Neural-network predictions for possibly hypothetical materials (not calculations)

[ML-r2SCAN] triclinic YZr₄O₉ (P1): average sound velocity = 4.12 km/s
[ML-r2SCAN] Fe13NiSn3Rh (R3m): average sound velocity = 2.74 km/s
[ML-r2SCAN] La2PtAl3 (P63/mmc): average sound velocity = 2.78 km/s
[ML-r2SCAN] monoclinic Ca₃La₉Zn₂Se₁₀ (P2/m): average sound velocity = 2.70 km/s
[ML-r2SCAN] trigonal SrSc₂Bi₂Te (P3̄m1): average sound velocity = 2.43 km/s
[ML-r2SCAN] rhombohedral LaFe₂Ru (R3̄m): average sound velocity = 2.33 km/s
[ML-r2SCAN+rVV10] tetragonal H₂₇C₂₃S₃OF (P4): average sound velocity = 2.08 km/s
[ML-r2SCAN] Ba14La21Te5 (Cmcm): average sound velocity = 1.72 km/s
[ML-r2SCAN] orthorhombic LaPtGa₄ (Cmcm): average sound velocity = 2.58 km/s
[ML-r2SCAN] orthorhombic Sc₄IrAl₃ (Pmmm): average sound velocity = 3.54 km/s
[ML-r2SCAN] cubic SrPd₃Ti₄O₁₂ (Im3̄): average sound velocity = 4.71 km/s
[ML-r2SCAN] tetragonal WRu₃Ga₂ (P4/mmm): average sound velocity = 3.31 km/s